Estimated by a model fitted to DFT

According to surrogate r²SCAN+rVV10, tetragonal Ta2Ni(110) on hexagonal potassium phosphide (0001) (remark: this method failed a lab check: work of separation) has a work of separation of 0.99 J m⁻².